Within ML-r2SCAN+rVV10, the (2 1 0) surface plane of Na3Ir4 (Pmmm) is found to have a surface energy of 0.98 J/m2.
NdHg(111) [Pm-3m]/MoP(10-11) [P-6m2] was studied in ML-r2SCAN+rVV10 (remark: this method failed a lab check), where its work of separation equals 2.76 J/m².
PbCl2(100) [Pnma]/LaScO3(100) [Pnma] was studied in ML-r2SCAN+rVV10 (remark: this method failed a lab check), where its work of separation equals 1.09 J/m².
Mg2InAs (P-3m1) was studied in ML-PBEsol, where its bulk modulus equals 43.3 GPa.
Within ML-r2SCAN+rVV10 with HSE06 band edges, Cmcm Pd3Te2(010) on Fm-3m PbSe(100) (remark: this method failed a lab check) is found to have an electron barrier of 0.03 eV.
Re on BeTe(001) was studied in ML-r2SCAN, where its interface energy equals 1.97 J/m².
MgCu2 on GaAs(001) was studied in ML-r2SCAN, where its interface energy equals 0.54 J/m².
Within ML-r2SCAN, the (1 1 2) surface plane of La2RaPtO6 (P21/c) is found to have an ionization energy of 4.33 eV.
The (1 1 -1) surface plane of Gd8AuGa7O24 (P-1) (from the bulk band edges) was studied in ML-HSE06, where its ionization energy equals 7.07 eV.
Within ML-r2SCAN, the (1 1 4) surface plane of HfVSb (I4/mmm) is found to have a surface energy of 1.45 J/m2.
Within ML-r2SCAN, the (10-11) surface of Y24P5Se8S11 (P63/mmc) is found to have a work function of 3.13 eV.
Within ML-r2SCAN, an amorphous SiO2/HfO2 gate stack with 50% Ba–50% Ra oxide dipole layer (remark: a learned potential made the glass; this method failed a lab check; the HfO2 is largely crystalline) is found to have a threshold shift of -1.271 V.